ML-r2SCAN predicts that YPt4In (F-43m) has a square root of the mean-square Fermi velocity of 4.0 ×10⁵ m/s.
ML-r2SCAN gives PdSi<sub>4</sub> (Immm) a square root of the mean-square Fermi velocity of 6.9 ×10⁵ m/s.
ML-r2SCAN predicts that Ga<sub>4</sub>PdCoSc<sub>2</sub> (Amm2) has a square root of the mean-square Fermi velocity of 3.9 ×10⁵ m/s.
ML-r2SCAN gives Ru<sub>6</sub>MoSn<sub>14</sub>Fe<sub>7</sub>Ta<sub>2</sub> (P3m1) a square root of the mean-square Fermi velocity of 2.7 ×10⁵ m/s.
ML-r2SCAN predicts that CaSPdGe2 (I-4m2) has a square root of the mean-square Fermi velocity of 6.5 ×10⁵ m/s.
ML-r2SCAN gives ZnRh<sub>3</sub>C (Pm-3m) a square root of the mean-square Fermi velocity of 3.3 ×10⁵ m/s.
ML-r2SCAN gives Au<sub>2</sub>Pd<sub>3</sub>Mo<sub>15</sub>V<sub>18</sub>Nb<sub>6</sub> (P3m1) a square root of the mean-square Fermi velocity of 2.9 ×10⁵ m/s.
ML-r2SCAN gives InZr<sub>6</sub>C (R-3) a square root of the mean-square Fermi velocity of 2.4 ×10⁵ m/s.